Crystal	Space group	Theory	Zero point energy [meV/atom]
AuBaSi3	I4mm	ML-DFT-r2SCAN	33.2
SnLuSbO6	P-1	ML-DFT-r2SCAN	70.0
TaNbMo2O11	C2/m	ML-DFT-r2SCAN	71.6
VTlAs2Se6	P1	ML-r2SCAN+rVV10	25.7
Cu2SrF6	C2/m	ML-DFT-r2SCAN	45.1
RuGe	C2/m	ML-DFT-r2SCAN	33.4
Bi2AlInCu2S2	Cm	ML-DFT-r2SCAN	29.6
Fe2HoP3O12	C2/c	ML-r2SCAN+U	90
Fe4Sc8Ca3Ba3O21	Pna2_1	ML-DFT-r2SCAN	58.0
Ca2Si7O16	P-4b2	ML-DFT-r2SCAN	98
Al2Mg2BaP3N	P-1	ML-DFT-r2SCAN	52.9
Nd3Ge2S8I	Fdd2	ML-DFT-r2SCAN	36.7
ScBGe	P-62m	ML-DFT-r2SCAN	59.7
BiHf2	I4/mmm	ML-DFT-r2SCAN	19.3
ErO2H2Cl	P2_1/m	ML-r2SCAN+rVV10	139
Nb3SiN	Cmcm	ML-DFT-r2SCAN	53.2
Sc2MnGaO5	Pnma	ML-r2SCAN+U	64.3
GaF3	Im-3	ML-DFT-r2SCAN	58.8
Sb3InS6	Cmc2_1	ML-r2SCAN+rVV10	32.1
FeC2	Pnnm	ML-DFT-r2SCAN	105
Y8C5	R-3m	ML-DFT-r2SCAN	46.0
SrCaO3	P4/nmm	ML-DFT-r2SCAN	52.0
AuLaO3	Pbcm	ML-DFT-r2SCAN	57.3
Na5Sr2LaAg2Br14	Pbcn	ML-r2SCAN+rVV10	18.6
Li8PuS6	R-3	ML-r2SCAN+rVV10	48.4
Co7MnSr2O14	P-1	ML-r2SCAN+U	75
Mo2Zr	Fd-3m	ML-DFT-r2SCAN	33.1
NaAsF6	R-3	ML-DFT-r2SCAN	60.7
PbGd2Se5	Pbam	ML-DFT-r2SCAN	21.7
K2Mn(SeO3)2	R-3m	ML-r2SCAN+U	55.6
Ir2Ca	Cm	ML-DFT-r2SCAN	25.2
InFeAg2S4	I-42m	ML-DFT-r2SCAN	33.3